# Approximate values from a learned model (not simulated directly)

At the ML-r2SCAN+U level, O<sub>8</sub>PtRu<sub>2</sub>Ti [I4] shows a d ln μ/d ln V of the magnetic moment μ of 0.91. At the ML-r²SCAN level, ordered Hf<sub>4.5</sub>Zr<sub>1.5</sub>MnAs<sub>7</sub> [P3m1] shows a d ln μ/d ln V of the magnetic moment μ of 0.72. According to ML-r²SCAN, CoCuGe [P2<sub>1</sub>/m] has a d ln μ/d ln V of the magnetic moment μ of 3.75. According to ML-r²SCAN, Cu9Mo2Ir2PdPt4 [P-31m] has a d ln μ/d ln V of the magnetic moment μ of 4.08. At the ML-r2SCAN+U level, GeIn<sub>2</sub>NiO<sub>6</sub> [R3] shows a d ln μ/d ln V of the magnetic moment μ of -0.01. At the ML-r²SCAN level, CoPRu<sub>2</sub> [P4/mmm] shows a d ln μ/d ln V of the magnetic moment μ of 1.34. According to ML-r²SCAN, Zn2VAsC4 [I-42m] has a d ln μ/d ln V of the magnetic moment μ of 2.54. According to ML-r²SCAN, Al<sub>4</sub>GaMn [P-1] has a d ln μ/d ln V of the magnetic moment μ of 1.92. At the ML-r²SCAN level, AuCo<sub>2</sub>Mn [P4/mmm] shows a d ln μ/d ln V of the magnetic moment μ of 0.48. According to ML-r²SCAN, Ce<sub>4</sub>Co<sub>4</sub>IrNi<sub>4</sub> [P-43m] has a d ln μ/d ln V of the magnetic moment μ of 1.68. According to ML-r²SCAN, Mn4Fe2AsS4 [P-3m1] has a d ln μ/d ln V of the magnetic moment μ of 0.39. At the ML-r²SCAN level, MnPd6Ti5 [P3m1] shows a d ln μ/d ln V of the magnetic moment μ of 0.90. According to ML-r²SCAN, B<sub>2</sub>MnMo<sub>4</sub>Si [I4/mcm] has a d ln μ/d ln V of the magnetic moment μ of 1.67. At the ML-r2SCAN+U level, CsNiO<sub>4</sub> [P-1] shows a d ln μ/d ln V of the magnetic moment μ of 0.20. According to ML-r²SCAN, InMg<sub>4</sub>Ni<sub>2</sub>Zn<sub>8</sub> [R-3m] has a d ln μ/d ln V of the magnetic moment μ of 3.78. According to ML-r²SCAN, Co<sub>3</sub>FeGa<sub>3</sub>Ir<sub>5</sub>Y<sub>2</sub> [P-4m2] has a d ln μ/d ln V of the magnetic moment μ of 0.71. At the ML-r2SCAN+U level, KMnZrF7 [Cmcm] shows a d ln μ/d ln V of the magnetic moment μ of 0.00. According to ML-r2SCAN+U, O<sub>18</sub>Pb<sub>2</sub>RuSr<sub>6</sub>W<sub>3</sub> [P-1] has a d ln μ/d ln V of the magnetic moment μ of 0.22. At the ML-r2SCAN+U level, O<sub>7</sub>Sb<sub>2</sub>VZn [P-1] shows a d ln μ/d ln V of the magnetic moment μ of 0.17. According to ML-r²SCAN, B<sub>4</sub>Co<sub>4</sub>MgSc [P2/m] has a d ln μ/d ln V of the magnetic moment μ of 3.36. According to ML-r²SCAN, IrO<sub>6</sub>Sm<sub>3</sub> [P-1] (remark: 4f moments left out) has a d ln μ/d ln V of the magnetic moment μ of 0.24. According to ML-r2SCAN+U, F<sub>7</sub>GaMnRa [C2/m] has a d ln μ/d ln V of the magnetic moment μ of 0.00. At the ML-r²SCAN level, H<sub>2</sub>Si<sub>6</sub>V<sub>5</sub>Zr<sub>5</sub> [C2/m] shows a d ln μ/d ln V of the magnetic moment μ of 7.89. According to ML-r²SCAN, MnRuAg2 [I4/mmm] has a d ln μ/d ln V of the magnetic moment μ of 0.45. According to ML-r²SCAN, Ga<sub>2</sub>Gd<sub>3</sub> [P4<sub>2</sub>/mnm] has a d ln μ/d ln V of the magnetic moment μ of 0.03. According to ML-r²SCAN, CaCr<sub>2</sub>S<sub>4</sub> [Fd-3m] has a d ln μ/d ln V of the magnetic moment μ of 0.35. At the ML-r²SCAN level, Mg8V8Ga3C [P-3m1] shows a d ln μ/d ln V of the magnetic moment μ of 2.48. At the ML-r²SCAN level, CoHfLaSi<sub>2</sub> [C2/m] shows a d ln μ/d ln V of the magnetic moment μ of 3.46. According to ML-r²SCAN, Ti9GaCo2Mo3Rh [P1] has a d ln μ/d ln V of the magnetic moment μ of 4.90. According to ML-r²SCAN, Ba2MnSe2F2 [Cc] has a d ln μ/d ln V of the magnetic moment μ of 0.11. According to ML-r²SCAN, V2GaNiIr2Pd2 [P-4m2] has a d ln μ/d ln V of the magnetic moment μ of 3.22. At the ML-r²SCAN level, Ca<sub>3</sub>Co<sub>2</sub>Ni<sub>7</sub> [R-3m] shows a d ln μ/d ln V of the magnetic moment μ of 0.71.